These notes report only estimates from a machine-learned model of what the named methods would give, not calculations or measurements. Some random noise has been added.

Method: surrogate HSE06; property: binding energy (positive if they attract) (between neutral defects); structure: Fe on Sn's site next to N on O's site in alpha-SnO (P4/nmm); value: 0.9 eV.
The surrogate HSE06 Eb for neutral defects (> 0 is attractive) for the Ru_Ga-Li_i complex in CuAu-I ordered In0.5Ga0.5As (an ordered alloy) is about 0.40 eV.
If surrogate HSE06 is used for a W atom occupying a Sc lattice site complexed with a B interstitial (W_Sc–B_i) in cubic scandium sesquioxide (Ia-3), the resulting binding energy Eb for neutral defects (> 0 is attractive) is about 0.93 eV.
The surrogate HSE06 data give the E_bind (positive if bound) for neutral pair from neutral constituents for aluminum in an interstitial position complexed with a lithium-on-boron substitution in zincblende boron arsenide as 4.6 eV.
Surrogate HSE06 binding energy (positive if they attract) (between neutral defects) for a complex of an As atom occupying a Si lattice site and a Zr atom occupying a Si lattice site in zircon-type hafnium silicate: 0.75 eV.
Here the E_bind (energy cost of separating the pair) for neutral pair from neutral constituents for the Co_In–Sb_P pair in zinc-blende InP is given by surrogate HSE06 as 0.8 eV.
For a system consisting of 1L WS2 with a single Sc adatom sitting right next to one Ca atom in place of a host W atom (remark: all defects neutral), the surrogate HSE06 pair binding energy is 3.0 eV.
The predicted binding energy (positive = bound) for neutral pair from neutral constituents for a vacancy of B next to W on B's site in BN (F-43m), using surrogate HSE06, is about 4.30 eV.
The entry for a Mn–Au defect pair ($\mathrm{Mn_{i}}$–$\mathrm{Au_{Ga}}$) in CuAu-type In$_{0.5}$Ga$_{0.5}$As (an ordered alloy) records the surrogate HSE06 binding energy E$_b$ (neutral defects, positive means attraction) as 1.4 eV.
Surrogate HSE06 binding energy (neutral defects, energy released on pairing) for the Pd–Li complex (Pd$_\text{Si}$–Li$_\text{Zr}$) in ZrSiO$_{4}$ (I4$_{1}$/amd, #141): 1.51 eV.
With exchange and correlation described by surrogate HSE06, the pairing energy (neutral defects, positive = bound) for Fe on Mo's site next to Mg on Mo's site in 2H-MoS2 (P63/mmc) is 0.90 eV.
The binding energy (positive if they attract) (between neutral defects) for F on Te's site next to Pd on Cd's site in zinc-blende CdTe (F-43m), according to surrogate HSE06, is about 0.38 eV.
